NbRuAl$_{5}$ in P4/mmm, no. 123
functional: ML-DFT (r2SCAN)
density ρ: 4.88 g/cm3

LiLa$_{2}$NpS$_{6}$ in P2$_{1}$/c, no. 14
functional: ML-DFT (r2SCAN)
density ρ: 5.12 g/cm3